IrSSi [P213] is known to have a room-temperature ML-estimated lattice constant a of 4.66 ångströms.